Surrogate-model predictions

ML-r2SCAN gives Cr2GdSb2 (space group I4/mmm) a volume-specific absorption cross-section σ_abs/V of a small sphere in H₂O (700–1350 nm) of 6.59 μm²/μm³.